## PtCoSi₄(103) surface (space group P4/mmm)
ML-r2SCAN results
work function: 4.93 eV

## NiZr₂P₅(001) surface (space group Pnma)
ML-r2SCAN results
work function: 5.01 eV

## YZn2Ge2 (space group Cmcm), (310) surface
ML-r2SCAN results
work function: 4.05 eV

## V2Rh3Pt3 (space group Pmmm), (112) surface
ML-r2SCAN results
work function: 5.12 eV

## ordered Sr₀.₅Ca₁.₅Pt(110) surface (space group Pmc2₁)
ML-r2SCAN results
work function: 2.69 eV

## Pt₂Mn₅(111) surface (space group C2/m)
ML-r2SCAN results
work function: 4.13 eV

## IrCr₄W(100) surface (space group F4̄3m)
ML-r2SCAN results
work function: 4.41 eV

## In₅HfY₄(103) surface (space group P4/mmm)
ML-r2SCAN results
work function: 3.68 eV

## CoFeV₄Be₂(010) surface (space group Cmmm)
ML-r2SCAN results
work function: 4.57 eV

## WNb₂Si₂(101) surface (space group P4/mbm)
ML-r2SCAN results
work function: 4.40 eV

## BiInNb₄(113) surface (space group P4mm)
ML-r2SCAN+rVV10 results
work function: 4.13 eV

## AlGa₂V₃(151) surface (space group Cmmm)
ML-r2SCAN results
work function: 4.28 eV

## SnLa₂Te(101) surface (space group I4₁/amd)
ML-r2SCAN results
work function: 3.18 eV

## Sn₄Cu₂La₃(110) surface (space group C2/m)
ML-r2SCAN results
work function: 3.42 eV

## Sn₃CuCe₅(101̄1) surface (space group P6₃/mcm)
ML-r2SCAN results
work function: 3.05 eV

## Pd₄Co₃(001) surface (space group C2/m)
ML-LDA results
work function: 5.05 eV